Formula, Space group, System, Method, Remark, Result
"InAs/InₓAl₁₋ₓSb (x = 0.4375), pseudomorphic on GaSb(001)", -, -, ML-HSE06 + SOC, this method failed a lab check, electron barrier from the first layer into the second 1.36 eV
RuGa on AlGaAs2(001), -, -, ML-r2SCAN with HSE06 band edges, this method failed a lab check, electron barrier 1.02 eV
"Si₁₋ₓGeₓ (x = 0.53125)/Si₁₋ₓGeₓ (x = 0.3125), pseudomorphic on Si₀.₅₉₃₇₅Ge₀.₄₀₆₂₅(001)", -, -, ML-HSE06 + SOC, this method failed a lab check, hole barrier from the first layer into the second 0.19 eV
C₁₉H₁₈N₂O, I4₁/a, -, ML-HSE06 hybrid DFT, -, estimated band gap 4.45 eV
Ru₂Ge₃, Pbcn, Ga-for-Ge substitution (GaGe), ML-r2SCAN with HSE06 band edges, further charges may be stable, transition level above valence band (0/-1) 0.00 eV
F-43m BAs(111)B on Fd-3m C(111), -, -, ML-r2SCAN+rVV10 with HSE06 band edges, -, valence offset (film less substrate) 1.04 eV
"ZnO-In₂O₃ glass (32.5 mol% In₂O₃, balance ZnO)", -, -, ML-r2SCAN+rVV10, a learned potential made the glass, formation energy -1.66 eV/atom
InGa₂CrS₆, C2/c, -, ML-r2SCAN meta-GGA, -, hole mass 1.63 m_e